Estimates for ideal, clean interfaces

When the ScGe (111) [Cmcm]/YbIn (100) [Pm-3m] interface is calculated with ML-estimated r2SCAN+rVV10, the separation work is 1.79 J m-2.
When the TiAl (001) [P4/mmm]/KBrO3 (11-20) [R3m] interface is calculated with ML-estimated r2SCAN+rVV10 (remark: this method failed a lab check: work of separation), the separation work is 7.85 J m-2.
We ran ML-estimated r2SCAN+rVV10 on the TaN (100) [Fm-3m]/CdSe (100) [F-43m] interface (remark: this method failed a lab check: work of separation) and found that its separation work is 1.1 J m-2.
When P63/mmc ScTe(10-10) on P63mc CdBr2(0001) [4H polytype] is calculated with ML-estimated r2SCAN+rVV10 (remark: this method failed a lab check: work of separation), the separation work is 0.15 J m-2.
We ran ML-estimated r2SCAN+rVV10 on I4/mmm Y2BiO2(101) on R-3m NaN3(01-12) (remark: this method failed a lab check: work of separation) and found that its separation work is 0.61 J m-2.
We ran ML-estimated r2SCAN+rVV10 on the La (001)–β-silicon nitride-structured Si3N4 (10−10) interface (remark: this method failed its lab check) and found that its ideal work of separation (W_sep) is 2.24 J m-2.
We ran ML-estimated r2SCAN+rVV10 on Fm-3m Li2S(111) on R-3m TlErS2(0001) and found that its separation work is 0.24 J m-2.
We ran ML-estimated r2SCAN+rVV10 on the Al (001)–ZnTiO3 (0001) interface (remark: this method failed a lab check: a work of adhesion's change between two substrates) and found that its ideal work of separation (W_sep) is 1.06 J m-2.
When Im-3m Nb(110) on Fd-3m LaMg2(110) is calculated with ML-estimated r2SCAN+rVV10, the separation work is 2.4 J m-2.
When the Ta (100) [Im-3m]/V2C (111) [Pbcn] interface is calculated with ML-estimated r2SCAN+rVV10, the separation work is 4.84 J m-2.
We ran ML-estimated r2SCAN+rVV10 on the NiGe (001) [Pnma]/Hf3Te2 (001) [I4/mmm] interface and found that its separation work is 0.67 J m-2.
We ran ML-estimated r2SCAN+rVV10 on the Ta5N6 (0001) [P63/mcm]/SnS (100) [Pnma] interface (remark: this method failed a lab check: work of separation) and found that its separation work is 1.99 J m-2.
When Cmcm BaPd(010) on F-43m AgI(100) is calculated with ML-estimated r2SCAN+rVV10 (remark: this method failed a lab check: work of separation), the separation work is 1.29 J m-2.
We ran ML-estimated r2SCAN+rVV10 on the ZrSi2 (010) [Cmcm]/RbNdO2 (0001) [R-3m] interface (remark: this method failed a lab check: work of separation) and found that its separation work is 0.58 J m-2.
We ran ML-estimated r2SCAN+rVV10 on the PaAs2 (001) [P4/nmm]/TaO2 (100) [P42/mnm] interface and found that its separation work is 1.65 J m-2.
When the Ni3N (0001) [P6322]/Cu2WS4 (001) [I-42m] interface is calculated with ML-estimated r2SCAN+rVV10 (remark: this method failed a lab check: work of separation), the separation work is 1.71 J m-2.
When P63/mmc Sr(10-11) on C2/c GdNbO4(22-1) is calculated with ML-estimated r2SCAN+rVV10 (remark: this method failed a lab check: work of separation), the separation work is 1.61 J m-2.
When the Mg4Ta2O9 (0001) [P-3c1]/In2Ge2O7 (010) [C2/m] interface is calculated with ML-estimated r2SCAN+rVV10, the separation work is 2.09 J m-2.
When the Rh (100) [Fm-3m]/YGe3 (001) [Cmcm] interface is calculated with ML-estimated r2SCAN+rVV10, the separation work is 4.06 J m-2.
We ran ML-estimated r2SCAN+rVV10 on R-3m Ba3V2O8(01-12) on P4mm BaTiO3(110) and found that its separation work is 1.12 J m-2.
We ran ML-estimated r2SCAN+rVV10 on the NbRh3 (110) [Pm-3m]/Ti2N (111) [P42/mnm] interface and found that its separation work is 5.01 J m-2.
When the Pd3Sn (100) [Pm-3m]/MoSi2 (001) [I4/mmm] interface is calculated with ML-estimated r2SCAN+rVV10, the separation work is 4.28 J m-2.
When the NbN (10-10) [P-6m2]/Sr2Sn (100) [Pnma] interface is calculated with ML-estimated r2SCAN+rVV10 (remark: this method failed a lab check: work of separation), the separation work is 1.26 J m-2.
We ran ML-estimated r2SCAN+rVV10 on the Pt2B (0001) [P63/mmc]/BN (0001) [P63/mmc] interface (remark: this method failed a lab check: work of separation) and found that its separation work is 0.51 J m-2.